CRhZr3 (Cmcm) by ML-r2SCAN → interband contribution to ε2 at 1 eV 38.8
Ca4PdGa (P4/mmm) by ML-r2SCAN → interband contribution to ε2 at 1 eV 28.9
Ga2PdSr6 (P321) by ML-r2SCAN → interband contribution to ε2 at 1 eV 29.9
Au2Ni2Pd11Pt2Zn (Cmmm) by ML-r2SCAN → interband contribution to ε2 at 1 eV 51.8
Bi4C3Dy10 (I4/mmm) by ML-r2SCAN → interband contribution to ε2 at 1 eV 20.2
NiSeCl (Pca21) by ML-r²SCAN+rVV10 → interband contribution to ε2 at 1 eV 14.3
Ca2CuPt4Sn3 (P-4m2) by ML-r2SCAN → interband contribution to ε2 at 1 eV 31.2
MnFe9Ni7 (C2/c) by ML-r2SCAN → interband contribution to ε2 at 1 eV 24.5
Ho2LaSr15Zn18 (Pnma) by ML-r2SCAN → interband contribution to ε2 at 1 eV 29.4
CaCo2Fe3 (P4/mmm) by ML-r2SCAN → interband contribution to ε2 at 1 eV 31.3
Al11Hg3 (Immm) by ML-r2SCAN → interband contribution to ε2 at 1 eV 63
Ni2ScTi2 (P4/mbm) by ML-r2SCAN → interband contribution to ε2 at 1 eV 44.3